Output of a DFT surrogate for materials that may not exist (not first-principles results).

[ML-r2SCAN] PdIn/AlAs(110) Schottky contact: interface energy = 0.9 J/m²
[ML-r2SCAN] TiPdGe/Ga2AsSb(110) Schottky contact: interface energy = 0.7 J/m²
[ML-r2SCAN] IrSn/ZnO(0001) Schottky contact: interface energy = 1.1 J/m²
[ML-r2SCAN] TaIr3/InAlAs2(110) Schottky contact: interface energy = 1.3 J/m²
[ML-r2SCAN] Y3Ge5/AlP(001) Schottky contact: interface energy = 0.2 J/m²
[ML-r2SCAN] Mo5Si3/AlGaSb2(110) Schottky contact: interface energy = 1.4 J/m²
[ML-r2SCAN] Ta5Si3/AlP(001) Schottky contact: interface energy = 1.5 J/m²
[ML-r2SCAN] Y/GaN(0001) Schottky contact: interface energy = -3.2 J/m²
[ML-r2SCAN] Nb2AlC/GaP(110) Schottky contact: interface energy = 0.3 J/m²
[ML-r2SCAN] IrSn2 on Ge(001): interface energy = 0.8 J/m²
[ML-r2SCAN] V3Sb on SiGe(110): interface energy = 0.8 J/m²
[ML-r2SCAN] Sm/SiGe(001) Schottky contact: interface energy = -2.4 J/m²
[ML-r2SCAN] Ta2C/CdTe(001) Schottky contact: interface energy = 1.3 J/m²
[ML-r2SCAN] PdZn on Ga2AsSb(001): interface energy = 0.7 J/m²
[ML-r2SCAN] Ta/ZnO(10-10) Schottky contact: interface energy = -0.9 J/m²
[ML-r2SCAN] Zr2Si/AlN(000-1) Schottky contact: interface energy = 2.0 J/m²